Surrogate-model predictions

At the estimated HSE06 hybrid DFT level, a defect pair of Al-site Be and Al-site Zn in corundum (aluminium oxide) (remark: shallow levels aren't counted) shows a trap level E_t − E_v (+/0) of 0.76 eV.